Properties predicted by machine learning for possibly hypothetical materials:

Ti6NiAl5 [Immm] | ML-r2SCAN | universal anisotropy index: 1.8
Rh-Zn-Bi compound Rh3ZnBi4 [No. 123] | ML-r2SCAN | universal anisotropy index: 0.7
SrZrF6 [P21/c] | ML-r2SCAN | universal anisotropy index: 4
SrMgNi(VO4)2 [No. 4] | ML-r²SCAN+U | universal anisotropy index: 0.22
vanadium manganese nickel phosphide VMn2NiP2 [No. 26] | ML-r2SCAN | universal anisotropy index: 0.10
La3NiPd6Pt2 [R3m] | ML-r2SCAN | universal anisotropy index: 0.3
Sc6Si2CrSe3 [No. 12] | ML-r2SCAN | universal anisotropy index: 0.6
Ni-Co-Ga compound Ni4CoGa5 [No. 123] | ML-r2SCAN | universal anisotropy index: 2.4
barium calcium tin sulfide BaCa2SnS4 [No. 74] | ML-r²SCAN+rVV10 | universal anisotropy index: 0.7
holmium hafnium oxide Ho2Hf2O7 [No. 1] | ML-r2SCAN | universal anisotropy index: 0.17
Hf2GdSb [Cmcm] | ML-r2SCAN | universal anisotropy index: 0.8
KBTe2 [No. 140] | ML-r²SCAN+rVV10 | universal anisotropy index: 1.1